Estimates, from a fitted model

Columns: ML-estimated band gap [eV]; ML-estimated Young's modulus E [GPa]; ML-estimated formation enthalpy [eV/atom]
Sr<sub>0.9</sub>La<sub>0.1</sub>MnO<sub>3</sub> [Pm-3m]: 1.7, 227, -2.60
Tl<sub>2</sub>Zn<sub>3</sub>Te<sub>4</sub>: 1.4, 39.1, -0.45
CaCdSeO: 2.7, 71, -1.91
Ti3AgO6: 2.5, 152, -2.84
SnBiSe<sub>3</sub>: 0.54, 46.0, -0.39
NaS2P: 2.6, 27.8, -0.72
SrCu<sub>3</sub>Mo<sub>4</sub>O<sub>12</sub>: 0.53, 210, -1.89
CsNa<sub>2</sub>BiO<sub>3</sub>: 3.1, 42.5, -1.56